Immm Ti3B4(001) on P4/nmm BiOCl(001), fit 2 by ML-r2SCAN+rVV10 with HSE06 band edges (remark: this method failed a lab check) → barrier height ΦBn -0.39 eV